Approximate values from a learned model for materials that may not exist

Ba2NF(10-14) [R-3m] with a PdCoO2(01-12) [R-3m] overlayer by ML-r²SCAN+rVV10 (remark: this method failed a lab check) => work of separation 1.46 J/m²
ScAgW2O8 (C2/m) by ML-r²SCAN => electronic permittivity by r2SCAN 4.72
triclinic CuS2O7 (P-1, triclinic), T/K = 300 by ML-r²SCAN => isotopically pure lattice thermal conductivity 1.46 W/(m K)
monoclinic Ba2CeNpSO10 (Cm, monoclinic) by ML-r²SCAN (remark: without LO-TO splitting) => top optical phonon 943 cm-1
monoclinic CuNiFe4O8 (C2/m, monoclinic), (10-1) surface plane, from the bulk band edges by ML-HSE => ionization energy 6.76 eV
monoclinic Ca2Ge5N8 (Cc, monoclinic) by ML-r²SCAN+rVV10 => shear modulus 69 GPa
amorphous Sc-H (13 at.% H, balance Sc, ρ = 2.140 g/cm³) by ML-r²SCAN+rVV10 (remark: a learned potential made the glass) => Young's modulus 57 GPa
TeBr (P-1) by ML-HSE => predicted band gap 1.54 eV